Estimated by a model fitted to DFT

formula; symmetry; case; functional; remark; result
wurtzite gallium nitride; P63mc, No. 186; As_Ga–Be_Ga center; ML-HSE06; shallow levels aren't counted; (1−/1+) thermodynamic transition level above the valence band edge 2.92 eV
4H-silicon carbide; -; Al_Si–N_Si center; surrogate HSE06; -; binding energy of the complex (Al_Si^{1-} + N_Si^{1-} → (Al_Si–N_Si)^{2-}, isolated defects minus complex) -0.11 eV